ML estimates for real and hypothetical materials (not calculations)

When a (-121)-oriented surface of MgAs2F12 (space group P-1) (from the bulk band edges) is calculated with ML-r2SCAN+rVV10, the IP is 11.25 eV. When amorphous SiO2/HfO2 with an oxide layer of 75% Pa and 25% Tc is calculated with ML-r²SCAN (remark: a learned potential made the glass; this method failed a lab check; the HfO2 is largely crystalline), the threshold voltage shift ΔVth is -0.331 V. We ran an ML model of a learned potential on amorphous As44Sb10Te46 and found that its mass density ρm is 5.48 g/cm^3. When the interface between V(110) and CaO(001) (rock salt type) is calculated with ML-r2SCAN+rVV10 (remark: this method failed a lab check), the interfacial cleavage energy is 1.25 J m-2.